Estimates from a network trained on simulations for materials that may not exist:

| compound | theory | remark | electron barrier [eV] |
|---|---|---|---|
| NbO–ZnO(000-1) interface | ML-r²SCAN with HSE06 band edges | this method failed a lab check | 0.2 |
| LaIr5–ZnTe(001) interface | ML-r²SCAN with HSE06 band edges | this method failed a lab check | 1.0 |
| YIn3 on Ga2AsP(001) | ML-r²SCAN with HSE06 band edges | this method failed a lab check | 0.8 |
| Ta3Au–In2AsP(001) interface | ML-r²SCAN with HSE06 band edges | this method failed a lab check | 0.0 |
| NbO–BAs(001) interface | ML-r²SCAN with HSE06 band edges | this method failed a lab check | 1.5 |
| LaB6–ZnTe(001) interface | ML-r²SCAN with HSE06 band edges | this method failed a lab check | 1.0 |
| Er2Pt–Ge(100) interface | ML-r²SCAN with HSE06 band edges | this method failed a lab check; 4f levels left out | 0.2 |
| VB–c-BN(001) interface | ML-r²SCAN with HSE06 band edges | this method failed a lab check | 2.9 |
| Hf5Si3 on Si(001), with segregated Er | ML-r²SCAN with HSE06 band edges | this method failed a lab check; 4f levels left out | 0.2 |
| ScZn12–GaN(0001) interface | ML-r²SCAN with HSE06 band edges | this method failed a lab check | 1.1 |
| ErH2–InAlAs2(001) interface | ML-r²SCAN with HSE06 band edges | this method failed a lab check; 4f levels left out | 0.2 |
| Sc3Si5 on 3C-SiC(001) | ML-r²SCAN with HSE06 band edges | this method failed a lab check | 0.1 |
| Mo2C on AlN(000-1) | ML-r²SCAN with HSE06 band edges | this method failed a lab check | 2.9 |
| Zr5Si3–β-Ga2O3(100) interface | ML-r²SCAN with HSE06 band edges | this method failed a lab check | 0.1 |
| VPd2–diamond(111) interface | ML-r²SCAN with HSE06 band edges | this method failed a lab check | 4.0 |
| LaPb3–Si(111) interface | ML-r²SCAN with HSE06 band edges | this method failed a lab check | 0.4 |